Surrogate-model predictions

α-quartz SiO2 [P3221], K on Si's site next to interstitial O
functional: ML-predicted HSE06 hybrid DFT
E_bind ((K_Si–O_i)⁻⁵ formed from K_Si⁻³ + O_i⁻², positive if bound): -1.99 eV

zinc blende GaAs [F-43m], complex formed by sodium on the gallium site and tin on the gallium site (Na_Ga–Sn_Ga)
functional: estimated HSE06 hybrid DFT
E_bind ((Na_Ga–Sn_Ga)⁰ formed from Na_Ga⁻¹ + Sn_Ga⁺¹, positive if bound): 0.37 eV

zinc-blende ZnS, boron substitutional on zinc complexed with a beryllium substitutional on zinc
functional: ML-predicted HSE06 hybrid DFT
E_bind (Fermi energy at the valence band edge, positive if bound): 0.02 eV

h-BN [P63/mmc], complex formed by silver on the boron site and a boron vacancy (Ag_B–V_B)
functional: surrogate HSE06 hybrid DFT
remark: shallow levels aren't counted
trap level Et − Ev (0/-1): 1.74 eV

zincite (ZnO), complex formed by scandium on the zinc site and a zinc vacancy (Sc_Zn–V_Zn)
functional: surrogate HSE06 hybrid DFT
remark: shallow levels aren't counted
trap depth Ec − Et (0/-1): 1.84 eV

wurtzite GaN [P63mc], Al on Ga's site next to interstitial Mn
functional: ML-predicted HSE06 hybrid DFT
remark: shallow levels aren't counted
trap level Et − Ev (+3/+2): 0.61 eV

ordered ferroelectric ZrHfO4 [Pc], interstitial selenium (Se_i) diffusion, +6 charge state
functional: ML-predicted r2SCAN meta-GGA
migration barrier: 2.16 eV

alpha-Al2O3, complex formed by an oxygen vacancy and a vanadium interstitial
functional: ML-predicted HSE06 hybrid DFT
remark: shallow levels aren't counted
trap level Et − Ev (+3/+2): 2.67 eV